1. Ti$_3$GeC$_2$ MAX phase: ML-DFT-r2SCAN Debye temperature from the first moment of the phonon density of states 712 K
2. BaCdTe2 (Pna21): ML-r2SCAN+rVV10 and r2SCAN mean energy of the longitudinal polar phonons 15 meV
3. BeHgSn2As4 (I-4): ML-DFT-r2SCAN electron polaron mass 0.04 mₑ
4. NbInHg$_2$Pb$_6$S$_7$ (I-4, No. 82): ML-r2SCAN+rVV10 total magnetic moment per atom 0.00 μB/atom
5. Sr7Cl2F12 (P-6): ML-DFT-r2SCAN effective e$_{33}$ along the optimum direction 0.2 C/m2
6. Ca$_6$Zr$_2$V$_4$B$_{59}$ (C2/m, No. 12): ML-DFT-r2SCAN interband contribution to ε$_2$ at 1.25 eV 9
7. TiPb7O16 (Immm): ML-DFT-r2SCAN elastic stiffness constant C$_{11}$ 289 GPa
8. Hf$_2$ZrNi$_4$Sb$_4$ (I-42m, No. 121), at T = 300 K: ML-DFT-r2SCAN cutoff frequency for 90% of the phonon heat transport 114 cm-1
9. La$_2$Ca$_3$ (Cmce, No. 64): ML-DFT-r2SCAN maximum Drude plasma frequency 1.8 eV
10. NpZn$_3$Ga$_2$Co (Fm-3m, No. 225): ML-DFT-r2SCAN energy of the lowest non-ferromagnetic order relative to the ferromagnetic state -23 meV per magnetic atom
11. Rb$_2$Sc$_2$HfS$_6$ (C2/m, No. 12): ML-r2SCAN+rVV10 shifted to the HSE06 gap refractive index n (λ → ∞) 2.3
12. YMg$_6$Fe$_6$ (Immm, No. 71): ML-DFT-r2SCAN interband contribution to ε$_2$ at 1.25 eV 28
13. Co$_2$Al (Cmcm, No. 63): ML-DFT-r2SCAN spin polarization of the current 81 %
14. CrSi2-type NbGe$_2$(10-10)/tetragonal BaHfN$_2$(001): ML-r2SCAN+rVV10 interface dipole potential step ΔV 3.0 eV
15. In$_{0.5}$Ga$_{0.5}$As$_{0.9375}$Sb$_{0.0625}$/In$_x$Al$_{1-x}$As (x = 0.625) on a (110) InP substrate: ML-HSE06 + spin-orbit coupling predicted band gap E$_g$ of the second layer 1.2 eV
16. Hf$_{12}$Co$_3$CuP$_2$ (P4/m, No. 83): ML-DFT-r2SCAN perceptual lightness L* 78